NiCu5Ti6 (space group R-3m, #166); ML-r²SCAN+rVV10; bulk elastic modulus: 145 GPa
La6Ru3Ag (space group P21/m), (102) surface; ML-RPBE; CO adsorption energy using the revised PBE functional of Hammer, Hansen and Nørskov: -1.75 eV
junction between Ge and ZnSSe (Se fraction 0.125), (001) orientation, at the in-plane lattice constant of GaAs; ML-HSE06 + spin-orbit coupling (remark: this method failed a lab check); conduction band lineup (ZnS0.875Se0.125 measured from Ge): 0.09 eV
CaMg2ZrNb2F20 (space group P21212); ML-HSE06; ε∞: 2.10
TiO2–Nb2O5–Ta2O5 glass (62.1 mol% TiO2, 19.3 mol% Nb2O5, 18.6 mol% Ta2O5); ML-r²SCAN+rVV10 (remark: a learned potential made the glass); dens.: 5.21 g/cm3
Ti2Gd2S7 (space group Fd-3m, #227), migration of the sulfur vacancy, ion charge: -2, path: the easiest; ML-r²SCAN on a learned potential's paths; Em: 0.49 eV
amorphous Si0.7Ge0.3O2 on Ga2AsSb; ML-r²SCAN with hybrid band edges (remark: a learned potential made the glass; this method failed a lab check); conduction band lineup (Si0.7Ge0.3O2 measured from Ga2AsSb): 3.08 eV
Al8Ga (space group I4/mmm); ML-r2SCAN; Drude plasma frequency: 9.91 eV
CaBeB14 (space group Imma), interstitial Li, in the growth that favours it most; ML-r²SCAN with HSE06 band edges (remark: further charges may be stable); defect formation energy E^f for a mid-gap Fermi level: 0.79 eV
AlZnNaF6 (011) surface (space group Pnma, #62); ML-r2SCAN; ionization potential (IP): 8.38 eV
Bi4Pb7Te11Se2 (space group C2/m, #12); ML-r²SCAN+rVV10; bulk elastic modulus: 37.2 GPa
OsNi2Mn4O8 (space group Pmmn, #59); ML-r²SCAN+U; ΔEf: -1.58 eV per atom